Surrogate-model predictions

film of HfGe2(010) [Cmcm] on TmIn3(110) [Pm-3m] by ML-r²SCAN+rVV10 => work of separation 2.04 J/m²
Cmcm NiB(111) on Pnma NdScO3(100) by ML-r²SCAN+rVV10 (remark: this method failed a lab check: work of separation) => work of separation 1.58 J/m²
film of ZnIn2Te4(100) [I-4] on CsBr(100) [Pm-3m] by ML-r²SCAN+rVV10 => work of separation 0.2 J/m²
film of Li(111) [Im-3m] on Ti3AlC(100) [Pm-3m] by ML-r²SCAN+rVV10 => work of separation 1.73 J/m²
film of Ti3SiC2(0001) [P63/mmc] on Rb2S(111) [Fm-3m] by ML-r²SCAN+rVV10 (remark: this method failed a lab check: work of separation) => work of separation 0.68 J/m²
film of MgNb2O6(010) [Pbcn] on ZnWO4(010) [P2/c] by ML-r²SCAN+rVV10 => work of separation 1.7 J/m²
film of TiW(100) [Fd-3m] [bcc (100)] on TaC(100) [Fm-3m] by ML-r²SCAN+rVV10 => work of separation 5.14 J/m²
Fd-3m ZrW2(110) on Fd-3m La2Hf2O7(110) by ML-r²SCAN+rVV10 (remark: this method failed a lab check: work of separation) => work of separation 1.57 J/m²
film of BP(100) [F-43m] on PbSe(100) [Fm-3m] by ML-r²SCAN+rVV10 => work of separation 1.94 J/m²
film of HoTe(100) [Fm-3m] on TiB(101) [Pnma] by ML-r²SCAN+rVV10 => work of separation 2.15 J/m²
film of ZrMo2(110) [Fd-3m] on BiVO4(010) [C2/c] by ML-r²SCAN+rVV10 (remark: this method failed a lab check: work of separation) => work of separation 2.69 J/m²
film of Nb2C(100) [Pnma] on ZrB2(10-11) [P6/mmm] by ML-r²SCAN+rVV10 => work of separation 3.22 J/m²